Learned estimates of DFT results for possibly hypothetical materials:

La13Ag2 in P-1 / ML-DFT-r2SCAN / formation energy: -0.04 eV/atom
cerium lanthanum oxide Ce8La2O19 in P21/c / ML-r2SCAN+U / formation energy: -3.73 eV/atom
SrYMn2O5 in Pmma / ML-DFT-r2SCAN / formation energy: -2.79 eV/atom
LaMgIn6 in Amm2 / ML-DFT-r2SCAN / formation energy: -0.30 eV/atom
potassium lanthanum iodide KLaI4 in C2/c / ML-r2SCAN+rVV10 / formation energy: -1.73 eV/atom
hafnium tin oxide HfSn2O5 in P21/c / ML-DFT-r2SCAN / formation energy: -2.43 eV/atom
As2Ba2CuMn2O2 in I-4m2 / ML-DFT-r2SCAN / formation energy: -1.58 eV/atom
F8H9N3 in P21/c / ML-r2SCAN+rVV10 / formation energy: -1.17 eV/atom